ML estimates for known or invented materials (not simulated directly):

When the Cu2GeTe3(101) (Imm2)/InGaAs2(100) (P-4m2) [zincblende (110)] interface is calculated with ML-r2SCAN+rVV10 with HSE06 band edges (remark: this method failed a lab check), the Schottky barrier Φn is 0.2 eV. When the LaRh(010) (Cmcm)/ZnF2(110) (P4_2/mnm) interface is calculated with ML-r2SCAN+rVV10 with HSE06 band edges (remark: this method failed a lab check), the Schottky barrier Φn is 0.6 eV. When the Al(100) (Fm-3m)/GaP(110) (F-43m) interface is calculated with ML-r2SCAN+rVV10 with HSE06 band edges (remark: this method failed a lab check), the Schottky barrier Φn is 1.1 eV. When the Ti3AlC(100) (Pm-3m)/TiO2(100) (P4_2/mnm) interface is calculated with ML-r2SCAN+rVV10 with HSE06 band edges (remark: this method failed a lab check), the Schottky barrier Φn is 0.5 eV. We ran ML-r2SCAN+rVV10 with HSE06 band edges on the ZrSi2(021) (Cmcm)/Ta2O5(100) (C2/c) interface (remark: this method failed a lab check) and found that its Schottky barrier Φn is 0.4 eV. We ran ML-r2SCAN+rVV10 with HSE06 band edges on the PrHg(100) (Pm-3m)/Zn2Ge(111) (Fm-3m) interface (remark: this method failed a lab check; 4f levels left out) and found that its Schottky barrier Φn is 0.2 eV. We ran ML-r2SCAN+rVV10 with HSE06 band edges on the YRh2(110) (Fd-3m)/CaO(100) (Fm-3m) interface (remark: this method failed a lab check) and found that its Schottky barrier Φn is 1.8 eV. We ran ML-r2SCAN+rVV10 with HSE06 band edges on the NbP(001) (I4_1md)/C(100) (Fd-3m) interface (remark: this method failed a lab check) and found that its Schottky barrier Φn is 4.3 eV. When Fm-3m Cu(100) on Pmn21 Cu2ZnSiS4(110) is calculated with ML-r2SCAN+rVV10 with HSE06 band edges (remark: this method failed a lab check), the Schottky barrier Φn is 1.5 eV. We ran ML-r2SCAN+rVV10 with HSE06 band edges on the Ti3AlN(100) (Pm-3m)/PbSe(100) (Fm-3m) interface, lattice match 2 (remark: this method failed a lab check) and found that its Schottky barrier Φn is -0.3 eV. We ran ML-r2SCAN+rVV10 with HSE06 band edges on the Pt2Si(112) (I4/mmm)/CaMg2Bi2(0001) (P-3m1) interface (remark: this method failed a lab check) and found that its Schottky barrier Φn is 0.7 eV. When the TiAl(101) (P4/mmm)/LaCuOSe(100) (P4/nmm) interface is calculated with ML-r2SCAN+rVV10 with HSE06 band edges (remark: this method failed a lab check), the Schottky barrier Φn is 1.2 eV. When Cmcm Zr3AlN(001) on P42/nmc HfO2(001) is calculated with ML-r2SCAN+rVV10 with HSE06 band edges (remark: this method failed a lab check), the Schottky barrier Φn is 1.4 eV. When the Nb2Se3(10-1) (P2_1/m)/AgAlTe2(110) (I-42d) interface is calculated with ML-r2SCAN+rVV10 with HSE06 band edges (remark: this method failed a lab check), the Schottky barrier Φn is 1.3 eV. When Fm-3m Cu(100) on Pnnm RuSb2(101) is calculated with ML-r2SCAN+rVV10 with HSE06 band edges (remark: this method failed a lab check), the Schottky barrier Φn is 0.3 eV. When the CuAl2(101) (I4/mcm)/Cs2S(001) (Pnma) interface is calculated with ML-r2SCAN+rVV10 with HSE06 band edges (remark: this method failed a lab check), the Schottky barrier Φn is 1.6 eV. When P-3m1 NiTe2(0001) on Pnnm RuAs2(010) is calculated with ML-r2SCAN+rVV10 with HSE06 band edges (remark: this method failed a lab check), the Schottky barrier Φn is 0.0 eV. When the Pt2Si(101) (I4/mmm)/Si3Ge(112) (P-4m2) [diamond structure (110)] interface is calculated with ML-r2SCAN+rVV10 with HSE06 band edges (remark: this method failed a lab check), the Schottky barrier Φn is 0.6 eV. When Pa-3 PdAs2(100) on Fm-3m LiF(100) is calculated with ML-r2SCAN+rVV10 with HSE06 band edges (remark: this method failed a lab check), the Schottky barrier Φn is 5.6 eV. When the RuAl(100) (Pm-3m)/Te3SeO8(001) (P-1) interface is calculated with ML-r2SCAN+rVV10 with HSE06 band edges (remark: this method failed a lab check), the Schottky barrier Φn is 1.8 eV. When the Pt2Te3(0001) (R-3m)/GaP(100) (F-43m) interface is calculated with ML-r2SCAN+rVV10 with HSE06 band edges (remark: this method failed a lab check), the Schottky barrier Φn is 1.8 eV. We ran ML-r2SCAN+rVV10 with HSE06 band edges on the AuZn(110) (Pm-3m)/B6P(01-12) (R-3m) interface (remark: this method failed a lab check) and found that its Schottky barrier Φn is 1.6 eV. We ran ML-r2SCAN+rVV10 with HSE06 band edges on Fm-3m NiSi2(111) on F-43m AlP(110) (remark: this method failed a lab check) and found that its Schottky barrier Φn is 0.7 eV. When the LaPd3(110) (Pm-3m)/BP(110) (F-43m) interface is calculated with ML-r2SCAN+rVV10 with HSE06 band edges (remark: this method failed a lab check), the Schottky barrier Φn is 1.4 eV. We ran ML-r2SCAN+rVV10 with HSE06 band edges on the Co2Si(001) (Pnma)/InGaAs2(100) (P-4m2) [zincblende (110)] interface (remark: this method failed a lab check) and found that its Schottky barrier Φn is -0.1 eV. We ran ML-r2SCAN+rVV10 with HSE06 band edges on the PrHg(100) (Pm-3m)/Ca4As2O(001) (I4/mmm) interface (remark: this method failed a lab check; 4f levels left out) and found that its Schottky barrier Φn is 0.1 eV. We ran ML-r2SCAN+rVV10 with HSE06 band edges on the Au(110) (Fm-3m)/CaWO4(101) (I4_1/a) interface (remark: this method failed a lab check) and found that its Schottky barrier Φn is 2.6 eV. We ran ML-r2SCAN+rVV10 with HSE06 band edges on the PtAl(111) (P2_13)/CaS(100) (Fm-3m) interface (remark: this method failed a lab check) and found that its Schottky barrier Φn is 1.1 eV. We ran ML-r2SCAN+rVV10 with HSE06 band edges on the LaSe(100) (Fm-3m)/ZnS(10-10) (P6_3mc) [4H polytype] interface (remark: this method failed a lab check) and found that its Schottky barrier Φn is 0.7 eV. We ran ML-r2SCAN+rVV10 with HSE06 band edges on the NiS(02-21) (R3m)/Sb2Te3(0001) (R-3m) interface (remark: this method failed a lab check) and found that its Schottky barrier Φn is 0.0 eV. When the Ag(110) (Fm-3m)/TeO3(10-11) (R-3c) interface is calculated with ML-r2SCAN+rVV10 with HSE06 band edges (remark: this method failed a lab check), the Schottky barrier Φn is 0.0 eV. When Fm-3m Al(100) on I41/amd CaCrO4(110) is calculated with ML-r2SCAN+rVV10 with HSE06 band edges (remark: this method failed a lab check), the Schottky barrier Φn is 0.3 eV.